Surrogate-model predictions

## 3C-SiC, F replacing a Si atom beside a B atom occupying a Si site
surrogate HSE06 results
binding energy (positive if they attract) (B_Si(-1) + F_Si(+1) → B_Si–F_Si(0)): 1.03 eV

## C-type Y2O3, first-neighbour pair formed by an extra Co atom between lattice sites and a single Al atom replacing Y
ML-HSE06 results
remark: shallow levels aren't counted
transition level below conduction band (0/-1): 0.66 eV

## diamond-cubic Ge, interstitial Cu next to interstitial Li
ML-predicted HSE06 results
remark: shallow levels aren't counted
+2/0 charge-state transition energy above the VBM: 0.64 eV

## silicon, nearest-neighbour pair of S at a site normally held by Si and an interstitial Co atom
ML-estimated HSE06 results
binding energy evaluated at mid-gap: 0.56 eV

## bulk 2H-WSe2, In-on-W substitution directly beside one Ga atom in place of a host Se atom
ML-predicted HSE06 results
remark: shallow levels aren't counted
0/-1 level, VBM-referenced: 0.5 eV

## monoclinic Ga2O3, C on O's site next to Sc on Ga's site
estimated HSE06 results
remark: shallow levels aren't counted
thermodynamic charge transition level (+4/+3) from the valence band: 2.07 eV

## monoclinic ZrO2, Cu on the Zr site paired with Mn at a Zr site
ML-estimated HSE06 results
remark: shallow levels aren't counted
transition level above valence band (-3/-4): 3.22 eV

## bixbyite Sc2O3, Ca atom occupying a Sc site paired with a H atom at an interstitial site
ML-estimated HSE06 results
remark: shallow levels aren't counted
ε(0/-2) above the valence band maximum: 4.1 eV

## hexagonal La2O3, Br on O's site next to a vacancy of O
estimated HSE06 results
binding energy (positive if they attract) (between neutral defects): 0.45 eV

## rhombohedral LiTaO3, Br in interstitial configuration with charge +1
ML-predicted r2SCAN results
long-range migration barrier: 1.04 eV

## zinc-blende GaAs, complex of an As_Ga substitution and a missing As atom
estimated HSE06 results
binding energy when E_F lies at the valence band's top: 0.34 eV

## zinc-blende SiGe (F-43m), nearest-neighbour pair of As substituting for Si and an interstitial C atom, an ordered alloy
ML-estimated HSE06 results
charge-neutral pair binding energy: 0.82 eV

## SnO (P4/nmm), interstitial silicon diffusion, tetragonal, charge +4
ML-estimated r2SCAN results
hopping barrier for long-range diffusion: 1.53 eV

## α-Al2O3, single Sc atom replacing Al immediately neighbouring K at an interstitial site
ML-HSE06 results
remark: shallow levels aren't counted
energy of the +1/-1 transition above the valence band top: 7.08 eV

## HfO2, vacancy-mediated B_Hf (V_Hf partner) carrying total charge -5, polar orthorhombic
ML-estimated r2SCAN results
hopping barrier for long-range diffusion: 1.83 eV

## Hf0.5Zr0.5O2 in hafnia's polar orthorhombic form, with Hf and Zr in alternate (001) planes, Mg on the Zr sublattice paired with Ca at a site normally held by Hf at nearest-neighbour distance
ML-predicted HSE06 results
binding energy associated with Ca_Hf(-2) + Mg_Zr(-2) → Ca_Hf–Mg_Zr(-4): -0.54 eV